amorphous Ti0.56B0.27Al0.17O1.78 | ML-r²SCAN (remark: a learned potential made the glass) | static dielectric constant: 15.8
(1 1 -1) Th3N4 surface [P-1, No. 2] | ML-r²SCAN | surface energy: 1.05 J/m²
(11-20) Ta32CaSr7O88 surface [P312, No. 149] | ML-r²SCAN | surface energy: 1.22 J/m²
amorphous boron silicon aluminum oxynitride (B0.39Si0.33Al0.28O1.382N0.188) | ML-r²SCAN (remark: a learned potential made the glass) | static dielectric constant: 4.92
K10RbH14IrPd3 [P-1], temperature: 300 | ML-r²SCAN | mean lattice thermal conductivity with one isotope of each element at 300 K by the Boltzmann equation in r2SCAN: 0.74 W/(m K)
Hf6Sc2N7 [Fm-3m, No. 225], neutral vacancy on the N sublattice, nitrogen-rich environment | ML-r²SCAN | formation energy: 3.45 eV
La5Ru2 [C2/c] | ML-r²SCAN | phonon-limited resistivity at 300 K: 296 μΩ cm
RuTlLiBr6 [P312, No. 149] | ML-r2SCAN+rVV10 | hole mass: 4.0 m_e
TcNb3TiHf [P4mm, No. 99] | ML-r²SCAN | bulk modulus: 161 GPa
CdSeO4 [Cmcm], C on O's site | ML-r2SCAN with HSE06 band edges (remark: further charges may be stable) | transition level above valence band (0/-1): 3.25 eV
Ti4Fe7Si [P-3m1] | ML-r2SCAN+rVV10 | bulk modulus: 152 GPa
Ag6Ni16As7 [R-3m, No. 166] | ML-r²SCAN | estimated band gap: 0.00 eV
IrBeSbSe2 [Pca2_1, No. 29] | ML-HSE | electronic permittivity: 11.3
Nb2CAs [P6_3/mmc, No. 194] | ML-GGA-PBEsol | phonon-limited resistivity at 300 K: 16.1 μΩ cm
amorphous Sc0.81Nb0.19 | ML-r2SCAN with HSE06's shift (remark: a learned potential made the glass; this method failed a lab check) | estimated Tauc gap: 2.57 eV
In0.0625Ga0.9375As0.0625Sb0.9375/In0.9375Ga0.0625P0.3125Sb0.6875, pseudomorphic on GaSb(001) | ML-HSE06 + spin-orbit coupling (remark: this method failed a lab check) | hole barrier from the first layer into the second: 0.02 eV
amorphous Se0.65Te0.22Ag0.13 | ML-r2SCAN with HSE06's shift (remark: a learned potential made the glass; this method failed a lab check) | estimated Tauc gap: 0.64 eV
(1 1 2) Ta15C13 surface [Immm, No. 71] | ML-GGA-PBEsol | work function: 3.79 eV
P42/nmc ZrO2(100) on Fddd TiSi2(001) | ML-r2SCAN+rVV10 (remark: this method failed a lab check) | work of separation: 1.81 J/m²
amorphous silicon strontium scandium titanium oxynitride (Si0.62Sr0.18Sc0.13Ti0.07O1.411N0.23) | ML-r²SCAN (remark: a learned potential made the glass) | formation energy: -2.85 eV/atom
AgMg2Ge [P6_3/mcm, No. 193] | ML-r²SCAN | formation energy: -0.09 eV per atom
HfGeO4(001)–RuAl(110) interface | ML-r2SCAN+rVV10 (remark: this method failed a lab check) | work of separation: 1.48 J/m²
Zr3Ta on amorphous HfO2 | ML-r²SCAN (remark: a learned potential made the glass; this method failed a lab check) | effective work function: 3.53 eV
Ba3MnTa2O9 [P-3m1], neutral O vacancy, O-rich | ML-r²SCAN | formation energy: 6.54 eV
In0.3125Ga0.6875As0.75Sb0.25/Zn0.5625Mg0.4375S0.75Te0.25, pseudomorphic on In0.375Ga0.625As(001) | ML-HSE06 + spin-orbit coupling (remark: this method failed a lab check) | hole barrier from the first layer into the second: 1.23 eV
Fdd2 TiP2S6(110) on P-4m2 Ga2AsP(100) [zincblende (110)] | ML-r2SCAN+rVV10 with HSE06 band edges | valence offset (film less substrate): -1.59 eV
(10-11) Mn3WSc2 surface [P6_3/mmc, No. 194] | ML-r²SCAN | surface energy: 1.98 J/m²
AlPd5Sc12 [Immm, No. 71] | ML-r²SCAN | phonon-limited resistivity at 300 K: 197 μΩ cm
TiP2 [Pnma, No. 62], pair of P_Ti and Ti_P antisite defects, charge: 0 | ML-r²SCAN | energy to exchange two nearby atoms: 3.40 eV
Hf(0001)/ML SnS contact | ML-r2SCAN+rVV10 | unrelaxed work of separation: 4.50 J/m²
(H3O)Ni(HCl)Br2Cl [C2/m] | ML-r2SCAN+rVV10 | bulk modulus: 19.3 GPa
monolayer ZrNCl on PdTe2 | ML-r2SCAN+rVV10 | unrelaxed work of separation: 0.20 J/m²